Compound  Symmetry  Method  Remark  Result
amorphous gallium-antimony-selenium-sulfur (9 at.% Ga, 7 at.% Sb, 70 at.% Se and 14 at.% S)  -  an ML model of a learned potential  -  density 4.16 g/cm³
La3Y4BO12(100) surface  P1, triclinic  ML-r2SCAN  -  γ_surf 1.07 J/m²
a-Si20.8Na9.4P5.7Ba1.9O62.3  -  ML-r2SCAN with HSE06's shift  a learned potential made the glass; this method failed a lab check  estimated Tauc optical gap 6.50 eV
amorphous Si47Al39Sc14 oxide  -  ML-r2SCAN  a learned potential made the glass  ΔE_form -3.08 eV atom⁻¹
body-centered tetragonal In(110)/cubic BaSe(100)  -  ML-r2SCAN+rVV10  this method failed a lab check  work of separation W_sep 0.51 J/m²
fcc Pt(100)/β-FeSi2(110)  -  ML-r2SCAN+rVV10  this method failed a lab check  work of separation W_sep 4.69 J/m²
KCl(001)–Zn(0001) interface  -  ML-r2SCAN+rVV10 with HSE06 band edges  -  Schottky barrier Φ_n 3.03 eV
NiRuSbO6  Cmmm, orthorhombic  ML-HSE06  -  optical dielectric constant 6.29